1. Al₀.₆Sn₀.₄O₁.₇ deposited on 4H-SiC: ML-r2SCAN with hybrid band edges (remark: a learned potential made the glass; this method failed a lab check) conduction band step from the semiconductor to the insulator -0.98 eV
2. Ca₂MgSi₃ (space group #69), (012) facet: ML-r2SCAN surface formation energy 0.78 J m-2
3. a-W-Hf-B (14 at.% Hf and 12 at.% B, balance W): ML-r2SCAN (remark: a learned potential made the glass) mass density (ρ) 16.58 g/cm³
4. a-Se-Sb-Si (11 at.% Sb and 11 at.% Si, balance Se): ML-r2SCAN+D3 (remark: a learned potential made the glass) formation energy per atom -0.13 eV per atom
5. Mn₇Sn (space group #229): ML-r2SCAN modulus of rigidity 49 GPa
6. In₀.₅Ga₀.₅P₀.₄₃₇₅Sb₀.₅₆₂₅/CdSe heterostructure, pseudomorphic on AlSb(001): ML-HSE06 with spin–orbit coupling (remark: this method failed a lab check) conduction band step from the first layer to the second layer -0.26 eV
7. Sr2DyRuO6 (space group P21/c): ML-r2SCAN+rVV10 bulk modulus B 159 GPa
8. NaTa₃O₈ (space group #15): ML-r2SCAN electronic dielectric constant 4.59
9. Ca2Au4In3Ag (space group P-4m2): ML-r2SCAN bulk modulus B 71 GPa
10. Y₁₂Si₂Bi₂IrRu (space group #166), (101̄4) facet: ML-r2SCAN+rVV10 workfunction 3.02 eV
11. a-Zn-Te-Se (31 at.% Te and 24 at.% Se, balance Zn): ML-r2SCAN with HSE06's shift (remark: a learned potential made the glass; this method failed a lab check) estimated Tauc optical gap 1.56 eV
12. Hf₆Si (space group #12): ML-r2SCAN heat of formation -0.22 eV per atom
13. Cs2LiRh3F12 (space group R-3m): ML-r2SCAN CBM effective mass 6.1 m₀
14. Ba₂Al₃Cd₂Fe₆Si₈ (space group #99), (103) facet: ML-r2SCAN surface formation energy 1.01 J m-2
15. orthorhombic perovskite-structured LaInO₃ (010)/Re (0001) interface: ML-r2SCAN+rVV10 (remark: this method failed a lab check) interfacial work of separation 2.56 J m-2
16. CsV2As5O16 (space group Pc): ML-HSE06 estimated VBM–CBM gap 3.20 eV